# A fitted model's guesses for possibly hypothetical materials (not first-principles results)

ML-r²SCAN+rVV10 gives the (230) face of LaCr$_6$Cu$_8$Se$_{16}$ in Pmn2$_1$, No. 31 a surface energy of 0.7 J/m2.

ML-DFT (r2SCAN) predicts that Ac$_4$Co$_2$Ni$_3$Sn$_6$ in P-42m, No. 111 has an estimated band gap of 0.0 eV.

ML-DFT (r2SCAN) gives Ge$_5$O(AsO$_4$)$_6$ in P3$_2$12, No. 153 a shear modulus of 35 GPa.

ML-r²SCAN with HSE06 band edges gives La$_{\mathrm{Ba}}$ in BaZn$_2$O$_3$ in Immm, No. 71 (at the allowed chemical potentials that minimize its formation energy) (remark: further charges may be stable) a formation energy with Fermi level in mid gap of 0.0 eV.